Estimates for ideal, clean interfaces

formula & method & remark & work of separation [J/m²] \\
\hline
film of monoclinic Cu6Sn5 (100) on anti-ThCr2Si2-type La2BiO2 (101) & ML-r2SCAN+rVV10 & - & 1.16 \\
P42/mnm SnO2(110) on Pnma GeS(100) & ML-r2SCAN+rVV10 & - & 0.65 \\
film of orthorhombic GdAlO3 (001) on cubic GaSb (110) & ML-r2SCAN+rVV10 & - & 0.65 \\
film of cubic LaPb3 (100) on SiO2 (001) (P41212) & ML-r2SCAN+rVV10 & this method failed a lab check: work of separation & 1.96 \\
film of cubic FeRh (100) on cubic Li2Te (110) & ML-r2SCAN+rVV10 & this method failed a lab check: work of separation & 1.34 \\
F-43m CdTe(110) on P212121 Ag2GeO3(011) & ML-r2SCAN+rVV10 & - & 1.2 \\
film of orthorhombic PdS2 (001) on trigonal Sm2O2S (01-11) & ML-r2SCAN+rVV10 & - & 0.51 \\
film of cubic Ir (111) on rhombohedral ZnSnF6 (01-12) & ML-r2SCAN+rVV10 & this method failed a lab check: work of separation & 0.53 \\
film of cubic Ir (100) on cubic NiMnSb (110) & ML-r2SCAN+rVV10 & - & 4.29 \\
P6/mmm YSi2(11-20) on Pnnm Ti2Se(010) & ML-r2SCAN+rVV10 & - & 2.17 \\
film of orthorhombic AuSn4 (010) on A15 Cr3Si (110) & ML-r2SCAN+rVV10 & - & 3.06 \\
film of orthorhombic NiGe (001) on tetragonal Sn (110) & ML-r2SCAN+rVV10 & - & 1.67 \\
film of tetragonal Ta2Se (001) on orthorhombic SrCaGe (100) & ML-r2SCAN+rVV10 & this method failed a lab check: work of separation & 0.74 \\
film of trigonal Ti2O (10-10) on tetragonal Ti5Si4 (001) & ML-r2SCAN+rVV10 & - & 4.42 \\
Ti(0001) on LaInO3(001) (orthorhombic perovskite structure) & ML-r2SCAN+rVV10 & this method failed a lab check: a work of adhesion's change between two substrates & 4.17 \\
film of α-BaCu2Se2 (100) on trigonal Li2CeP2 (0001) & ML-r2SCAN+rVV10 & - & 1.19 \\
film of 3C-Ag (100) on face-centered cubic Al (110) & ML-r2SCAN+rVV10 & - & 1.86 \\
Fd-3m Pd13Te3(100) on I4/mcm KN3(001) & ML-r2SCAN+rVV10 & this method failed a lab check: work of separation & 0.59 \\
film of D8m W5Si3 (110) on L12 ThRh3 (110) & ML-r2SCAN+rVV10 & - & 4.98 \\
film of hexagonal Ti2AlC (0001) on cubic TiRu (110) & ML-r2SCAN+rVV10 & - & 4.73 \\
film of hexagonal Ti2InN (0001) on β-BiF3 (010) & ML-r2SCAN+rVV10 & this method failed a lab check: work of separation & 3.48 \\
film of face-centered cubic Rh (110) on trigonal BiPO4 (10-10) & ML-r2SCAN+rVV10 & this method failed a lab check: work of separation & 1.29 \\
P42/mnm RuO2(110) on F-43m AlSb(100) & ML-r2SCAN+rVV10 & this method failed a lab check: work of separation & 2.38 \\
film of cubic perovskite SrMnO3 (110) on orthorhombic perovskite NaMgF3 (001) & ML-r2SCAN+rVV10 & - & 1.67 \\
P63/mcm Hf5Ge3(10-10) on P6/mmm ThNi2(10-11) & ML-r2SCAN+rVV10 & - & 3.5 \\
film of hexagonal NdGa2 (10-12) on tetragonal Pt2Si (112) & ML-r2SCAN+rVV10 & - & 2.92 \\
film of orthorhombic Ag2BaSnS4 (010) on monoclinic GeS2 (001) & ML-r2SCAN+rVV10 & - & 0.18 \\
P63/mcm Sc5Si3(0001) on Fm-3m CoSi2(111) & ML-r2SCAN+rVV10 & - & 3.27 \\
film of cubic YPt3 (100) on cubic LaRu2 (100) & ML-r2SCAN+rVV10 & - & 3.98 \\
Pt (111) in contact with RhSi (110) (FeSi type) & ML-r2SCAN+rVV10 & this method has passed no lab check, and failed one on pairs that react & 3.86 \\
R32 Ni3S2(10-11) on R-3m Al4C3(0001) & ML-r2SCAN+rVV10 & this method failed a lab check: work of separation & 1.06 \\
Pt (001) in contact with HfO2 (001) (tetragonal zirconia structure) & ML-r2SCAN+rVV10 & this method failed a lab check: a work of adhesion's change between two substrates & 1.32 \\